{"compound": "LiSr2ReN4", "space_group": "#11", "system": "K_Sr center, in the growth that favours it most", "method": "ML-r2SCAN with HSE06 band edges", "remark": "further charges may be stable", "defect formation energy at mid-gap [eV]": 1.02}
{"compound": "ordered Ga0.5Al0.5P", "space_group": "#122", "system": "K_i center, in the growth that favours it most", "method": "ML-r2SCAN with HSE06 band edges", "remark": "further charges may be stable", "defect formation energy at mid-gap [eV]": 4.48}
{"compound": "Ca2C3", "space_group": "#205", "system": "V_C center, in the growth that favours it most", "method": "ML-r2SCAN with HSE06 band edges", "remark": "further charges may be stable", "defect formation energy at mid-gap [eV]": 0.92}
{"compound": "Ca6Sn2O", "space_group": "#225", "system": "I_i center", "method": "an ML model of the study of a defect (r2SCAN, against HSE06's band edges)", "remark": "further charges may be stable", "defect formation energy at mid-gap under the most favorable growth conditions [eV]": 3.02}
{"compound": "Ac2O2Te", "space_group": "I4/mmm", "system": "interstitial F, in the growth that favours it most", "method": "ML-r2SCAN with HSE06 band edges", "remark": "further charges may be stable", "defect formation energy at mid-gap [eV]": 0.66}
{"compound": "Hf3GeO8", "space_group": "#215", "system": "N_O center, in the growth that favours it most", "method": "ML-r2SCAN with HSE06 band edges", "remark": "further charges may be stable", "defect formation energy at mid-gap [eV]": 1.90}
{"compound": "Mg3ZnO4", "space_group": "Pm-3m", "system": "interstitial H", "method": "an ML model of the study of a defect (r2SCAN, against HSE06's band edges)", "remark": "further charges may be stable", "defect formation energy at mid-gap under the most favorable growth conditions [eV]": 2.22}
{"compound": "In2O(PO4)", "space_group": "#2", "system": "F_O center, in the growth that favours it most", "method": "ML-r2SCAN with HSE06 band edges", "remark": "further charges may be stable", "defect formation energy at mid-gap [eV]": -0.37}